compound & method & remark & result \\
\hline
amorphous Bi$_{0.35}$Ge$_{0.28}$Ga$_{0.2}$W$_{0.17}$O$_{1.9}$ & ML-r2SCAN+rVV10 & a learned potential made the glass & elastic modulus 50.3 GPa \\
Fm-3m CaF2(111) on I41/amd YVO4(100) & ML-r2SCAN+rVV10 with HSE06 band edges & - & E$_v$(film) - E$_v$(substrate) -1.60 eV \\